Neural-network predictions for materials that may not exist

At the ML-r2SCAN meta-GGA level, Cr2NiFe9 [P4/mmm] shows a shear modulus of 85 GPa.